Output of a DFT surrogate for materials that may not exist (not calculations)

We ran ML-r²SCAN+rVV10 shifted to the HSE06 gap on rhombohedral Ga2 Mg2 S4 Se5 Si2 [R3] and found that its n (E ∥ c, λ = 589 nm) is 2.43.
We ran ML-r²SCAN+rVV10 shifted to the HSE06 gap on tetragonal Cl4 Fr2 Hg1 [I4/mmm] and found that its n (E ∥ c, λ = 589 nm) is 1.85.
When monoclinic Zn2V2O7 (zinc pyrovanadate) [C2/c] is calculated with ML-r²SCAN shifted to the HSE06 gap, the n (E ∥ c, λ = 589 nm) is 2.13.
We ran ML-r²SCAN shifted to the HSE06 gap on rhombohedral F2 Fr1 I1 [R-3m] and found that its n (E ∥ c, λ = 589 nm) is 1.78.
We ran ML-r²SCAN shifted to the HSE06 gap on hexagonal NdAsO4 (neodymium(III) arsenate) [P6222] and found that its n (E ∥ c, λ = 589 nm) is 1.81.
When CsMgBeZnTe4Au [Cmme] is calculated with ML-r²SCAN+rVV10 shifted to the HSE06 gap, the n (E ∥ c, λ = 589 nm) is 2.82.
When orthorhombic Ga1 Rb1 S3 Sc1 Se1 Zn1 [Cmcm] is calculated with ML-r²SCAN shifted to the HSE06 gap, the n (E ∥ c, λ = 589 nm) is 2.58.
When BaCrV2O8 [P-3m1] is calculated with ML-r²SCAN+U shifted to the HSE06 gap, the n (E ∥ c, λ = 589 nm) is 2.22.